Surrogate-model predictions for materials that may not exist (not first-principles results).

When Te15Mo4Pt13Au2 in Cmcm is calculated with ML-DFT-r2SCAN (remark: probably metallic, and in good metals electrons carry most of the heat), the glass limit of κ_lat is 0.398 W/mK.

When Mg3Be3Mo2 in R3m is calculated with ML-DFT-r2SCAN (remark: probably metallic, and in good metals electrons carry most of the heat), the glass limit of κ_lat is 1.35 W/mK.

We ran ML-DFT-r2SCAN on NiCo7 in Fmmm (remark: probably metallic, and in good metals electrons carry most of the heat) and found that its glass limit of κ_lat is 1.43 W/mK.

We ran ML-DFT-r2SCAN on BiMgAl11O19 in P63mc and found that its glass limit of κ_lat is 2.31 W/mK.

We ran ML-DFT-r2SCAN on Ni3SnN in Pm-3m (remark: probably metallic, and in good metals electrons carry most of the heat) and found that its glass limit of κ_lat is 1.16 W/mK.

We ran ML-DFT-r2SCAN on YGe2 in Fddd (remark: probably metallic, and in good metals electrons carry most of the heat) and found that its glass limit of κ_lat is 0.711 W/mK.

When SrNd2Si3O10 in P21/m is calculated with ML-DFT-r2SCAN, the glass limit of κ_lat is 1.14 W/mK.

We ran ML-r2SCAN+U on MgCo2F6 in I-42m and found that its glass limit of κ_lat is 1.23 W/mK.

When Yb5Fe4Pd6 in I4/mcm is calculated with ML-DFT-r2SCAN (remark: probably metallic, and in good metals electrons carry most of the heat), the glass limit of κ_lat is 0.588 W/mK.

When Nb7Ga5Fe9Ag2 in Cmmm is calculated with ML-DFT-r2SCAN (remark: probably metallic, and in good metals electrons carry most of the heat), the glass limit of κ_lat is 1.04 W/mK.

We ran ML-DFT-r2SCAN on Cu2SeSi in Cmcm (remark: probably metallic, and in good metals electrons carry most of the heat) and found that its glass limit of κ_lat is 0.802 W/mK.

We ran ML-DFT-r2SCAN on LaSrPt2 in Amm2 (remark: probably metallic, and in good metals electrons carry most of the heat) and found that its glass limit of κ_lat is 0.415 W/mK.